Machine-learning estimates, not calculations

With estimated DFT-HSE06, we obtain for Te_{Si}–Beᵢ in silicon (Si) (remark: shallow levels aren't counted) a charge-state transition level (2+/+) referenced to the VBM of 0.81 eV.
Calculations on B_{Be}–Fe_{Be} in wurtzite beryllium oxide with estimated DFT-HSE06 (remark: shallow levels aren't counted) yield a charge-state transition level (4-/5-) referenced to the VBM of 9.19 eV.